Output of a DFT surrogate for real and hypothetical materials (not simulated directly).

* tungsten diselenide (0001) (P6₃/mmc)/Rb₂P₃(011) (Fmmm) interface: ML-r²SCAN+rVV10 (remark: this method failed a lab check) separation work 0.27 J m⁻²
* cobalt disilicide (111)/1L tungsten disulfide: ML-r²SCAN+rVV10 with HSE06 band edges (remark: this method failed a lab check) Schottky barrier Φ_n 1.32 eV
* AgLaPb₄Se₆ (I4₁/amd): ML-HSE06 estimated bandgap 1.04 eV
* Cu₂SnTe₃(010) (Imm2)/zinc selenide (110) (F4̄3m) stack: ML-r²SCAN+rVV10 with HSE06 band edges (remark: this method failed a lab check) Schottky barrier Φ_n 1.02 eV
* amorphous Si0.9Lu0.1O1.95 on 4H-SiC: ML-r²SCAN with hybrid band edges (remark: a learned potential made the glass; this method failed a lab check) CBO (Si₀.₉Lu₀.₁O₁.₉₅ − 4H-SiC) 2.64 eV
* Cu₂MgO₃ (Pmmn), Cu/Mg site exchange, charge: 0: ML-r²SCAN E_f (close antisite pair) 0.80 eV
* diamond(111) contacted by Ni₃Rh: ML-r²SCAN interfacial energy σ 3.35 J m⁻²
* MgNaO₆PuW (R32): ML-r²SCAN and HSE06 static relative permittivity 22.1